Please note that all values here are machine-learned estimates of the indicated method's results, not actual calculations or measurements. Some random noise has been added.

Question: For Ce(111) on rock salt-type ZrC(001) with 1.17 ML of O where the two meet (remark: not checked against measurements), what is the relaxed separation energy per unit area in estimated r2SCAN? Answer: about 1.29 J/m².
Checked the estimated r2SCAN+rVV10 relaxed separation work (lower of the values for leaving the impurity on the film or on the substrate) for Pb(001) in contact with Ti-ended 211 MAX-type Ti2AlC(0001) across an interface containing 8.3e14 Si atoms per square centimetre (remark: this method has passed no lab check, and failed one on pairs that react) and got 1.59 J/m2.
The relaxed separation energy per unit area that estimated r2SCAN+rVV10 assigns to Pt(001) on X1 oxyorthosilicate-type La2SiO5(100) with 5.7e14 atoms/cm² of Cl between them (remark: this method failed a lab check: a work of adhesion's change between two substrates) is 0.4 J/m².
Within the estimated r2SCAN approximation, the relaxed film-substrate work of separation for a film of Sr(111) on N-ended ε-Fe2N-type Ta2N(-12-11) with Si at a dose of 2.0e14 cm^-2 at the interface (remark: not checked against measurements) takes the value 1.5 J/m2.
The impurity-modified work of separation that estimated r2SCAN+rVV10 assigns to the interface between Pd(001) and InTaO4(-111) (wolframite structure) containing 8.4 atoms of Mg per square nanometre (remark: this method failed a lab check: a work of adhesion's change between two substrates) is 2.04 J/m².
Using estimated r2SCAN+rVV10, we find that the relaxed separation work for a film of Ba(110) on Ta2Si(112) (CuAl2 structure) with 5.0 P atoms per square nanometre at the interface (remark: this method has passed no lab check, and failed one on pairs that react) is 1.77 J/m2.
Estimated r2SCAN+rVV10 predicts the relaxed separation work (lower of the values for leaving the impurity on the film or on the substrate) for the interface between Fe(110) and NaCl(110) (rock salt structure) containing Mg at a coverage of 1/4 ML (remark: this method failed a lab check: a work of adhesion's change between two substrates) to be 0.5 J/m².
For the Sb(0001)/Al2O3(100) (β-gallia structure) junction incorporating S at a dose of 9.2e14 cm^-2 (remark: not checked against measurements), the estimated r2SCAN relaxed interfacial work of separation is 0.3 J/m².
The work of separation after relaxation obtained with estimated r2SCAN for Mg(0001)/B-ended VB2(0001) (aluminium diboride structure) with H at 0.33 monolayer coverage between film and substrate (remark: not checked against measurements) is about 2.12 J/m².
Turning to Ca(111) on TaN-ended Ta2N(-12-11) (ε-Fe2N structure) with 0.62 ML of C between them (remark: not checked against measurements), the estimated r2SCAN work of separation amounts to 2.7 J/m².
The estimated r2SCAN number for the relaxed film-substrate work of separation of an interface holding O at 9.6 atoms per nm² between Al(001) and TaSi2(11-21) (C40 structure) (remark: not checked against measurements) is 0.6 J/m2.
For Au(001) on MgO(001) (rock salt structure) with a sheet density of 1.0e15 S atoms per cm² trapped beneath the film (remark: this method failed a lab check: a work of adhesion's change between two substrates), estimated r2SCAN+rVV10 gives the impurity-modified work of separation as 0.91 J/m2.
In this work, the relaxed separation energy per unit area for TaN-ended ε-TaN-type TaN(11-21) coated with Pb(001), with C at 3/4 monolayer coverage at the boundary (remark: this method has passed no lab check, and failed one on pairs that react) at the estimated r2SCAN+rVV10 level is about 1.44 J/m2.
We consider Pt(111)/rutile-type TiO2(110) with 9.1 atoms of B per square nanometre between film and substrate (remark: this method failed a lab check: a work of adhesion's change between two substrates), for which the estimated r2SCAN+rVV10 relaxed separation work is about 2.00 J/m2.
For the Au(001)/RuSi(110) (caesium chloride structure) stack with B at 8.4 atoms per nm² between the layers (remark: this method has passed no lab check, and failed one on pairs that react), the estimated r2SCAN+rVV10 relaxed interfacial work of separation is 2.56 J/m².
For reference, the estimated r2SCAN relaxed work of separation (cost per unit area of detaching the film, with the impurity on the more favourable face) for Mg(0001) on CrB-type YSi(010) with a sheet density of 6.1e14 O atoms per cm² between them (remark: not checked against measurements) is 1.5 J/m².
The film-substrate work of separation (including relaxation, with the impurity remaining on the surface where it is more stable) for the TiAl(101)/Ti-ended Ti5Si3(10-11) (Mn5Si3 structure) junction incorporating 11.5 atoms of Si per square nanometre (remark: not checked against measurements), according to estimated r2SCAN, is 3.13 J/m2.
